These calculated values have been blurred a little, so none is exact

crystal & symmetry & system & functional & remark & result \\
\hline
anatase titanium dioxide & - & vacancy-mediated Sr diffusion on the Ti sublattice, 6- charge state & approximate HSE06 & The guest and the vacancy have formal charges of one sign, so they may repel, and be kept together only by the definition & migration barrier along [1 0 0] 2.61 eV \\
corundum (alumina) & - & Zr_{Al}-C_{O} complex & approximate HSE06 & C_O–Zr_Al(-2) is lower with its parts further apart; C_O–Zr_Al(-2) has rearranged away from the named sites; the host may rearrange around C_O–Zr_Al(-2) & (-1/-2) defect level above the top of the valence band 8.04 eV \\
alpha-quartz SiO2 & P3221 & Mg on Si's site next to P on Si's site & approximate HSE06 & - & binding energy E_b (Mg_{Si} (q = -1) + P_{Si} (q = +1) ⇌ (Mg_{Si}-P_{Si}) (q = 0), positive means attraction) 1.96 eV \\
rutile germanium dioxide & - & H_{i}-v_{Ge} complex & approximate HSE06 & the host may rearrange around v_Ge–H_i(0); v_Ge–H_i can rearrange into a lower defect; v_Ge(0) can rearrange into a lower defect; the host may rearrange around v_Ge(0); v_Ge can rearrange into a lower defect & binding energy E_b (neutral defects, positive means attraction) 4.5 eV \\
monoclinic ordered Hf0.5Zr0.5O2 & No. 7 & Ta_{Hf}-Al_{Zr} complex, an ordered alloy & approximate HSE06 & - & (-1/-2) defect level below the bottom of the conduction band -0.38 eV \\
β-gallium oxide & - & Mg_{Ga} center & approximate HSE06 & - & acceptor ionization energy (0/-1) 0.5 eV \\
ordered zinc-blende In0.5Ga0.5As & - & La hopping between interstitial positions, 3+ charge state & approximate r2SCAN & - & migration energy for two-dimensional diffusion in the (0 0 1) plane 0.94 eV \\
monoclinic zirconia & No. 14 & F_{i}-Cl_{O} complex & approximate HSE06 & F_i can rearrange into a lower defect & binding energy E_b (Fermi level in the middle of the gap, positive means attraction) 1.01 eV \\
4H-silicon carbide & - & Sc_{Si}-Ga_{Si} complex & approximate HSE06 & - & binding energy E_b (neutral defects, positive means attraction) 0.25 eV \\
cubic magnesium oxide & No. 225 & Li_{Mg}-Li_{Mg} complex & approximate HSE06 & - & binding energy E_b (Li_{Mg} (q = -1) + Li_{Mg} (q = 0) ⇌ (Li_{Mg}-Li_{Mg}) (q = -1), positive means attraction) 0.16 eV \\
bixbyite indium oxide & No. 206 & N_{O} center & approximate HSE06 & N_O(+5) may not be converged & (+5/+4) defect level above the top of the valence band -0.18 eV \\
orthorhombic hafnium oxide & No. 29 & v_{O}-C_{O} complex & approximate HSE06 & - & binding energy E_b (Fermi level at the conduction band minimum, positive means attraction) 0 eV \\
monoclinic IGZO & No. 10 & Sn_{Ga}-N_{O} complex, an ordered alloy & approximate HSE06 & - & binding energy E_b (Fermi level at the conduction band minimum, positive means attraction) 0.89 eV \\
bcc tungsten & - & vacancy-mediated Cu diffusion on the W sublattice & approximate r2SCAN & - & three-dimensional migration energy 1.97 eV \\
diamond cubic Si & Fd-3m & As on Si's site next to interstitial Si & approximate HSE06 & As_Si–Si_i(0) has rearranged away from the named sites; As_Si–Si_i(-1) has rearranged away from the named sites & acceptor ionization energy (0/-1) 1.12 eV \\
rutile tin dioxide & - & As hopping between interstitial positions, 5+ charge state & approximate r2SCAN & - & migration barrier along [0 0 1] 0.67 eV \\